Machine-learning estimates for possibly hypothetical materials (not calculations).

Compound & Symmetry & Method & Photon energy at which the direct absorption coefficient reaches 10 μm⁻¹ [eV] \\
\hline
Nb2Ag11IO14 & Pna21 & ML-r2SCAN shifted to the HSE06 gap & 2.7 \\
Mg2FeCl3F4 & P312 & ML-r2SCAN+U+rVV10 shifted to the HSE06 gap & 3.8 \\
MnCo2Cl2F4 & Imma & ML-r2SCAN+U shifted to the HSE06 gap & 5.7 \\
Ba3Li4Al10Ge2N18 & C2/m & ML-r2SCAN shifted to the HSE06 gap & 4.4 \\